Calculated results with some random noise added

According to approximate HSE06, the 1NN complex of Al occupying one Hf site with the Sn_Hf substitutional defect in monoclinic HfO2 (P21/c) has a pair binding energy at total charge 0 of -0.04 eV.